{"formula": "N in the Ta matrix (T = 400 K)", "xc": "ML-r²SCAN", "intergranular segregation free energy [eV]": -1.3}
{"formula": "In₀.₁₂₅Ga₀.₈₇₅As₀.₆₈₇₅P₀.₃₁₂₅/Al₀.₆₈₇₅Ga₀.₃₁₂₅As₀.₄₃₇₅Sb₀.₅₆₂₅ heterojunction, strained to GaAs (110)", "xc": "ML-HSE06 + SOC", "remark": "this method failed a lab check", "CBO (Al₀.₆₈₇₅Ga₀.₃₁₂₅As₀.₄₃₇₅Sb₀.₅₆₂₅ relative to In₀.₁₂₅Ga₀.₈₇₅As₀.₆₈₇₅P₀.₃₁₂₅) [eV]": 0.0}
{"formula": "Hf5Ga3 on AlN(10-10)", "xc": "ML-r²SCAN", "interface energy [J/m^2]": 1.8}
{"formula": "Ti₄Au₂CN (01-12) surface", "sg": "P-3m1, No. 164", "xc": "ML-r²SCAN", "E_vac − E_F [eV]": 3.9}
{"formula": "Fm-3m CaTe(100) on P-3m1 Ge2Sb2Te5(0001)", "xc": "ML-r2SCAN+rVV10", "remark": "this method failed a lab check", "interfacial work of separation [J/m^2]": 0.3}
{"formula": "Cr2HfN", "sg": "Cmcm", "case": "neutral N vacancy, N-rich", "xc": "ML-r²SCAN", "defect formation enthalpy ΔH_f [eV]": 3.5}
{"formula": "ordered Ge₀.₁₂₅Si₀.₈₇₅", "sg": "P-43m, No. 215", "case": "at 300 K", "xc": "ML-r²SCAN", "isotopically pure lattice thermal conductivity [W/(m·K)]": 75}
{"formula": "Mg₃VO₄ (1 0 0) surface", "sg": "I4/mmm, No. 139", "xc": "ML-r2SCAN+U", "E_vac − E_VBM [eV]": 2.1}
{"formula": "C₉H₁₀BrNO₂", "sg": "I4mm, No. 107", "xc": "ML-r2SCAN+rVV10", "average electron effective mass [mₑ]": 5}
{"formula": "cubic Nb₃Sn (110)/cubic HfO₂ (110) junction", "xc": "ML-r2SCAN+rVV10", "remark": "this method failed a lab check", "interfacial work of separation [J/m^2]": 2.7}
{"formula": "cubic YPt₂ (111) on a cubic CaF₂ (111) substrate", "xc": "ML-r2SCAN+rVV10 with HSE06 band edges", "remark": "this method failed a lab check", "E_c − E_F at the interface [eV]": 2.5}
{"formula": "Li₂FeGeTe₄", "sg": "Pbcn, No. 60", "xc": "ML-r²SCAN", "average electron effective mass [mₑ]": 1.4}
{"formula": "VTe₂/α-In₂Se₃ monolayer (tetrahedral In down) contact", "xc": "ML-r2SCAN+rVV10", "unrelaxed interfacial cleavage energy [J/m^2]": 0.2}
{"formula": "NaLaCdF₆", "sg": "R3, No. 146", "xc": "ML-r2SCANh", "estimated electronic band gap [eV]": 6.9}
{"formula": "amorphous Hf43Al34Si23 oxide", "xc": "ML-r2SCAN+rVV10", "remark": "a learned potential made the glass", "Young's modulus (Y) [GPa]": 126}
{"formula": "CsLa(CN2)2", "sg": "I422", "xc": "ML-r²SCAN", "E_f [eV per atom]": -0.8}